Output of a DFT surrogate for real and hypothetical materials.

When amorphous zirconium silicon oxide (Zr0.91Si0.09O2) is calculated with ML-DFT (r2SCAN) (remark: a learned potential made the glass), the static dielectric constant is 21.9.
We ran ML-DFT (r2SCAN) on a-Si-Zr-O-N (cation ratio Si:Zr = 77:23, N/(N+O) = 0.35) (remark: a learned potential made the glass) and found that its static dielectric constant is 8.6.
When Ba2Sr6Ta4As9N3 (space group C2/c) is calculated with ML-r2SCAN+rVV10, the B0 is 47.6 GPa.
We ran ML-r2SCAN+rVV10 on C6H12Cl2N4MnO2 (space group P21/c) and found that its conduction-band effective mass is 13.4 m_e.
When Zr2Pt9Ge (space group P4/mmm) is calculated with ML-DFT (r2SCAN), the G is 82 GPa.
We ran ML-r2SCAN+rVV10 with HSE06 band edges on MgO(100) with a Cr3C(001) overlayer (remark: this method failed a lab check) and found that its n-type Schottky barrier height is 2.38 eV.
We ran ML-DFT (r2SCAN) on La4Ge2As (space group I-42d) and found that its G is 28.2 GPa.
When Hf2BTe MAX phase is calculated with ML-hybrid DFT (HSE06), the predicted band gap is 0.00 eV.
When a Cu3Au(111) coating on CrB-type NbB(111) is calculated with ML-r2SCAN+rVV10 (remark: this method failed a lab check), the interfacial cleavage energy is 3.36 J/m2.
We ran ML-r2SCAN+rVV10 with HSE06 band edges on ZnTe(110) deposited on YN(100), coincidence cell 2 and found that its valence-band edge of ZnTe above that of YN is 0.11 eV.
When a-ScAlLaSiOx (Sc:Al:La:Si = 52:40:5:3) is calculated with ML-r2SCAN+rVV10 (remark: a learned potential made the glass), the volumetric mass density is 3.70 g/cm^3.
When Tb2Fe5Si2Ge (space group P-1) is calculated with ML-DFT (r2SCAN), the enthalpy of formation is -0.40 eV per atom.